Pb<sub>2</sub>BiAuSe<sub>2</sub>S<sub>3</sub> [Pmmn, #59], calculated at 300 K
functional: ML-r2SCAN+rVV10
phononic part of the thermal conductivity: 0.98 W/(m·K)

Sr8I2In [C2/m]
functional: ML-DFT (r2SCAN)
resistivity scaling figure of merit ρλ for the best axis: 50.7 ×10⁻¹⁶ Ω m²

interface between CoAl(110) and Zr-terminated ZrB<sub>2</sub>(0001)
functional: ML-r2SCAN+rVV10
remark: this method failed a lab check
wetting angle θ: 49 degrees

Gd<sub>2</sub>H<sub>2</sub>BrCl<sub>3</sub> [P3m1, #156]
functional: ML-r2SCAN+rVV10
predicted smallest direct gap: 3.58 eV

CaSeO<sub>4</sub> (calcium selenate) [P2<sub>1</sub>/c, #14]
functional: ML-DFT (r2SCAN)
vibrational contribution to the free energy at 298 K: 41 meV atom⁻¹

TaPd5Se [P-1]
functional: ML-DFT (r2SCAN)
quasi-static Q<sub>LSPR</sub> (−ε<sub>1</sub>/ε<sub>2</sub>) at 633 nm: 0.00

Mn5TiTe6 [Immm]
functional: ML-DFT (r2SCAN)
volume-specific absorption cross-section σ<sub>abs</sub>/V of a small sphere in H₂O (400–700 nm): 9.9 μm²/μm³

Mg<sub>4</sub>MnPt [P4/nmm, #129]
functional: ML-DFT (r2SCAN)
energy of the lowest non-ferromagnetic order relative to the ferromagnetic state: -21 meV per magnetic atom

Y<sub>6</sub>C<sub>2</sub>SbS<sub>3</sub> [P-3, #147]
functional: ML-DFT (r2SCAN)
650 nm reflectance: 31.0 %

interface between Nb(110) and W<sub>2</sub>C(111)
functional: ML-r2SCAN+rVV10
remark: this method failed a lab check
wetting angle θ: 41 degrees

ordered ZnTe<sub>0.5</sub>Se<sub>0.5</sub> [I-42d, #122], calculated at 300 K
functional: ML-DFT (r2SCAN)
lattice contribution to the thermal diffusivity: 7.9 mm²/s

Ca<sub>3</sub>Zr<sub>2</sub>O<sub>7</sub> [Cmc2<sub>1</sub>, #36]
functional: ML-DFT (r2SCAN)
ε<sub>ion</sub>: 21.6